- amorphous Ti70Bi16W14 oxide: ML-r2SCAN+rVV10 (remark: a learned potential made the glass) Young's modulus 91 GPa